Values estimated by a neural network for real and hypothetical materials.

Task: estimate the ML-r2SCAN+rVV10 shifted to the HSE06 gap result for Sn₆In₂Se₉ in Cmcm.
Answer: refractive index at 589 nm for light polarized along c 4.7

Task: estimate the ML-r2SCAN+rVV10 shifted to the HSE06 gap result for LiNaRbBr₃ in C2/m.
Answer: refractive index at 589 nm for light polarized along c 1.7

Q: What does ML-r2SCAN+U shifted to the HSE06 gap give for Pt₂CrMn₅Ca₁₄O₂₈ in C2/c?
A: The refractive index at 589 nm for light polarized along c is 2.2.

Task: estimate the ML-r2SCAN+rVV10 shifted to the HSE06 gap result for Cs2ZrF5Cl in I4mm.
Answer: refractive index at 589 nm for light polarized along c 1.5